Estimates, from a fitted model

ML-estimated elastic stiffness c_44 [GPa]
Tl6SeO12 is 35.8
Be2SnO4 is 105
HgH is 8.6
Hf3Co29Si4B10 is 126
cubic perovskite TlCaF3 is 21.5
tetragonal HoCo2O2C (space group I4/mmm) is 46.5
rhombohedral S0.95Se0.05 (space group R-3m) is 6.5
Ba3TeBr3F7 is 14.5
Pr0.9Dy0.1B5.87 (space group Pm-3m) is 69
MgSb2Pb3O9 is 54
Ni2C is 78
Zr2.2Cr0.8 is 30.4
Hf0.9Zr0.1N1.2 is 143
Co1.65Mn1.35Ga is 113
Sr3Lu2O5H2 is 51
Ge0.95Si0.05O2 is 47.3